Surrogate-model predictions

compound & theory & remark & work of interfacial separation [J/m^2] \\
\hline
Pnnm CaCl2(110) on Pm-3m CsHgF3(110) & ML-r2SCAN+rVV10 & - & 0.6 \\
Ti₅Al₂C₃(0001) on a LaOF(101) substrate & ML-r2SCAN+rVV10 & this method failed a lab check: work of separation & 1.6 \\
PrHg(111) on a MgB₉N(0001) substrate & ML-r2SCAN+rVV10 & this method failed a lab check: work of separation & 2.6 \\
Pnma NaMgF3(001) on Pbca ZnAs(010) & ML-r2SCAN+rVV10 & - & 0.5 \\